Estimates from a network trained on simulations for known or invented materials (not calculations):

Q: What does ML-r²SCAN give for MgAg5Zn4 [P4/mmm]?
A: The compression modulus is 98 GPa.

Task: estimate the ML-r2SCAN+rVV10 result for the (112) surface of BaCuWSb$_2$ [P4/nmm].
Answer: surface energy 0.80 J m-2

Task: estimate the ML-HSE06 with spin–orbit coupling result for the interface of In$_x$Ga$_{1-x}$Sb (x = 0.0625) with In$_x$Al$_{1-x}$Sb (x = 0.5625) on CdTe(001) (remark: this method failed a lab check).
Answer: conduction band offset of In$_{0.5625}$Al$_{0.4375}$Sb with respect to In$_{0.0625}$Ga$_{0.9375}$Sb 0.49 eV

Q: What does ML-HSE give for GaSnTe$_6$Pt$_4$ [F$\bar{4}$3m]?
A: The predicted E$_{gap}$ is 0.00 eV.